# Predictions of a model fitted to DFT (not calculations)

With ML-r2SCAN+rVV10, we obtain for Cs3Hf2PuS6 (C2/m) a predicted band gap of 0.0 eV.
With ML-r2SCAN+rVV10, we obtain for Fm-3m RbBr(100) on P6/mmm AlB2(10-11) (remark: this method failed a lab check) a work of separation of 0.3 J/m².